Predictions of a model fitted to DFT for real and hypothetical materials (not first-principles results)

Q: What does ML-DFT-r2SCAN give for the (110) face of Ta-Cu compound TaCu3 (Pm-3m, cubic)?
A: The WF is 4.49 eV.

Task: estimate the ML-DFT-r2SCAN result for the AgNa2Te3SeS2 (11-20) surface (R3m, rhombohedral).
Answer: WF 4.61 eV

Q: What does ML-DFT-r2SCAN give for the (010) face of Ru-Ir-Sn compound RuIrSn (Cmcm, orthorhombic)?
A: The WF is 4.45 eV.

Task: estimate the ML-DFT-r2SCAN result for the (0001) surface of BaCaAu4In2 (R-3m).
Answer: WF 1.88 eV